In trigonal K₂Hf₀.₉Ge₀.₁F₆ (space group P-3m1, #164), ML-estimated c-axis lattice constant is 4.99 Å.